# Values estimated by a neural network (not first-principles results)

KSrLaCl₆(0001) (P-31c) / ML-r2SCAN+rVV10 / surface energy per unit area 0.2 J m⁻²
YBa4O(BO3)3 (Cm), (010) surface, from the bulk band edges / ML-HSE06 hybrid DFT / ionization potential (IP) 5.5 eV
a-HfAlTiLaOx (Hf:Al:Ti:La = 59:18:15:8) / ML-r2SCAN+rVV10 (remark: a learned potential made the glass) / energy of formation -3.6 eV per atom
CaₓPb₁₋ₓHfO₃ (x = 0.5)/SrZrₓHf₁₋ₓO₃ (x = 0.75), strained to PbZrO₃ (001) / an ML model of a dielectric-dependent hybrid + SOC (remark: this method failed a lab check) / CBM of SrZr₀.₇₅Hf₀.₂₅O₃ relative to Ca₀.₅Pb₀.₅HfO₃ 0.2 eV
K₁₇Nb₃In₃RuO₂₃ (P2₁/c) / ML-r2SCAN meta-GGA / electronic part of the relative permittivity (ε_el) 3.6
Cs₂RbInAs₂ (Ibam) / ML-r2SCAN+rVV10 / hole mass 1.2 m0
amorphous Co62Hf23B15 / ML-r2SCAN meta-GGA (remark: a learned potential made the glass) / energy of formation -0.1 eV per atom
amorphous Si67Sr28Al5 oxide / ML-r2SCAN with HSE06's shift (remark: a learned potential made the glass; this method failed a lab check) / estimated E_Tauc 6.4 eV